Rough figures, taken from calculations and perturbed at random.

Within the approximate HSE06 approximation, the segregation energy (from the interior of Si) for the Ge/Si(111) heterostructure with an interfacial Ge or Si atom replaced by Pb (incorporated dose: 1.95x10^14 at/cm2) takes the value -0.1 eV.
The segregation energy per defect obtained with approximate r²SCAN (Ansatz, relaxing) for Mo Σ9(114) GB (structure 2) + S_i (site 2) is about -2.78 eV.
When the Ba–F complex (BaHf–FO) in monoclinic HfO2 (No. 14) is treated with approximate HSE06, the metastable transition level above valence band (-2/-3) is 5.9 eV.
For gallium in aluminum at 450 K, we find the approximate r2SCAN segregation energy at the deepest site to be about -0.4 eV.
The entry for Mg on Ga's site next to S on P's site in zinc-blende GaP (F-43m) records the approximate r2SCAN lowest energy found relative to the nearest pair (charge 0, 4.52 Å apart) as 0.65 eV.
Based on approximate r2SCAN, the migration barrier (within the (0 0 1) plane) for Cu migration by the vacancy mechanism in BeO (P63mc, wurtzite, on Be's site, paired with a vacancy of Be, charge -2, unpaired electrons: 1) is estimated at 2.18 eV.
If you need the segregation energy from the bulk for substitutional C at the Ge site with 6 Ti and 2 Si neighbours (site 11) in the amorphous layer of the a-Ti0.50(Si,Ge)0.50/Si0.5Ge0.5 contact (sample 10), approximate HSE06 + SOC gives about -0.1 eV.
The approximate r²SCAN with HSE06 band edges prediction for the hole barrier of a film of Sc3RuC4 on Ge (110) (remark: this method failed its lab check) is 0.08 eV.
The work of separation that approximate r²SCAN+rVV10 assigns to β′-NbRu (101) deposited on orthorhombic Si2CN4 (100) (remark: this method failed a lab check: work of separation) is 1.71 J/m².
Within approximate r²SCAN+rVV10 with HSE06 band edges, the electron barrier from the lower sheet into the upper for WSe2 on PtSe2 comes to about 0.7 eV.
The valence offset (film less substrate) for Pbam PbZrO3(011) on Fm-3m CsH(111), according to approximate r²SCAN+rVV10 with HSE06 band edges, is -1.6 eV.
Here the shift of the band offsets (In0.5Ga0.5As less InP) for N substituting for As or P at the In0.5Ga0.5As/InP(001) interface (incorporated dose: 0.72x10^14 at/cm2) is given by approximate r2SCAN as 0.01 eV.
For the ZrNCl/Mo0.25W0.75Te2 vdW heterojunction (remark: unreliable, as it has next to no gap), the approximate r²SCAN+rVV10 with HSE06 band edges electron barrier from the lower sheet into the upper is -1.1 eV.
For gold in cobalt at 550 K, approximate r2SCAN gives the free energy of segregation to grain boundaries as about -0.86 eV.
For the segregation energy from the bulk for a-Ti0.33Si0.67/Si (contact sample 2, dopant: As_Si, plane 2, site 1, NN: 4 Si), the approximate r²SCAN (VASP, relaxed) value is about -0.61 eV.
